Output of a DFT surrogate for possibly hypothetical materials:

H-terminated diamond(110)–NbNi3 interface / ML-r²SCAN with HSE06 band edges (remark: this method failed a lab check) / Ec − EF at the interface 4.82 eV
InAlAs2(001)–YGa interface / ML-r²SCAN with HSE06 band edges (remark: this method failed a lab check) / Ec − EF at the interface 0.24 eV
Cd2SeTe(001)–RuGa interface / ML-r²SCAN with HSE06 band edges (remark: this method failed a lab check) / Ec − EF at the interface 0.10 eV
c-BN(001)–V3Rh interface / ML-r²SCAN with HSE06 band edges (remark: this method failed a lab check) / Ec − EF at the interface 3.34 eV
4H-SiC(0001)–WNi4 interface / ML-r²SCAN with HSE06 band edges (remark: this method failed a lab check) / Ec − EF at the interface 1.52 eV
Ni3Ga on GaN(0001) / ML-r²SCAN with HSE06 band edges (remark: this method failed a lab check) / Ec − EF at the interface 1.35 eV
4H-SiC(000-1)–TiN interface / ML-r²SCAN with HSE06 band edges (remark: this method failed a lab check) / Ec − EF at the interface 0.93 eV
AlGaSb2(110)–NiP interface / ML-r²SCAN with HSE06 band edges (remark: this method failed a lab check) / Ec − EF at the interface 0.41 eV
AlGaN2(10-10)–ScIn3 interface / ML-r²SCAN with HSE06 band edges (remark: this method failed a lab check) / Ec − EF at the interface 1.44 eV
SiGe(110)–Pt3Pb interface / ML-r²SCAN with HSE06 band edges (remark: this method failed a lab check) / Ec − EF at the interface 0.82 eV
N-terminated diamond(100)–LaB6 interface / ML-r²SCAN with HSE06 band edges (remark: this method failed a lab check) / Ec − EF at the interface 3.21 eV
H-terminated diamond(110)–PdBi2 interface / ML-r²SCAN with HSE06 band edges (remark: this method failed a lab check) / Ec − EF at the interface 4.91 eV